Estimates, from a fitted model

For each compound: ML-estimated heat of formation [eV/atom]; ML-estimated volume modulus [gigapascals]
Gd2Ru is -0.29, 59
KDyO2 is -3.08, 86
Ga3Se2 is -0.53, 42.3
GaClO is -1.89, 31.6
Eu2CsI5 is -1.86, 14.4
Ge3Al4 is -0.08, 72
Cs2NaPrCl6 is -2.49, 20.3
As0.99Te0.01 is 0.00, 38.8
FeH2NO5 is -0.88, 35.7
K8SiS6 is -1.37, 22.5
Si2Zn17 is -0.04, 80
CuTl2O4 is -0.79, 126
NaH2IO is -1.20, 16.0
La2O5Zr is -3.83, 129
Sr15Si3Sn6N22 is -0.91, 96
PdBa3 is -0.34, 14.0
Cs6As4S9 is -0.93, 12.9
B2Te3 is 0.06, 23.2
Ba4Sb23 is -0.37, 26.2
AlCo2O is -1.13, 204
K8CeO6 is -1.92, 42.0
C2/c Ho2Ti4O11 is -3.52, 167
ScAg3Se3 is -0.74, 58
SmO2 (Fm-3m, No. 225) is -3.21, 176
TlLiS (Pnma, No. 62) is -0.84, 21.3
AgRbS (Pnma, No. 62) is -0.80, 21.2
HfYF7 is -4.21, 57
PdC is 0.23, 170
YPt0.2Al3.8Ni is -0.64, 104
Cd2N6 is 0.53, 38.6
AgSe is -0.10, 40.8
IrZrF8 is -2.71, 24.3